Estimates for ideal, clean interfaces

We ran ML-r²SCAN+rVV10 on NbB (001) deposited on InGaSb₂ (100) [zincblende (110)] (remark: this method failed a lab check: work of separation) and found that its ideal work of separation (W_sep) is 1.88 J/m^2.
We ran ML-r²SCAN+rVV10 on RuSe₂ (100) deposited on Li₂S (110) and found that its ideal work of separation (W_sep) is 0.55 J/m^2.
When LaRh (010) deposited on FeP₂ (101) is calculated with ML-r²SCAN+rVV10 (remark: this method failed a lab check: work of separation), the ideal work of separation (W_sep) is 2.9 J/m^2.
We ran ML-r²SCAN+rVV10 on Ta₂C (011̄1) deposited on Ti₃Al (0001) and found that its ideal work of separation (W_sep) is 4.03 J/m^2.
When IrO₂ (100) deposited on KCl (100) is calculated with ML-r²SCAN+rVV10 (remark: this method failed a lab check: work of separation), the ideal work of separation (W_sep) is 0.54 J/m^2.
When Pm-3n W(100) on I4/mmm Ba2ZrS4(001) is calculated with ML-r²SCAN+rVV10 (remark: this method failed a lab check: work of separation), the ideal work of separation (W_sep) is 2.06 J/m^2.
When MgB₄ (001) deposited on SrCuAs (101̄0) is calculated with ML-r²SCAN+rVV10, the ideal work of separation (W_sep) is 1.35 J/m^2.
When MoB₂ (101̄4) deposited on MnPS₃ (001) is calculated with ML-r²SCAN+rVV10 (remark: this method failed a lab check: work of separation), the ideal work of separation (W_sep) is 0.85 J/m^2.
When Fm-3m Co2MnSi(110) on Fd-3m LaRh2(100) is calculated with ML-r²SCAN+rVV10, the ideal work of separation (W_sep) is 3.31 J/m^2.
We ran ML-r²SCAN+rVV10 on YNi₂ (100) deposited on Ta₂Se (001) and found that its ideal work of separation (W_sep) is 1.44 J/m^2.
We ran ML-r²SCAN+rVV10 on P-6m2 WC(10-10) on Pm-3m BaMoO3(100) and found that its ideal work of separation (W_sep) is 3.22 J/m^2.
We ran ML-r²SCAN+rVV10 on CoAl (110) bonded to rock salt-type SrO (001) (remark: this method failed a lab check: a work of adhesion's change between two substrates) and found that its separation work is 0.92 J/m^2.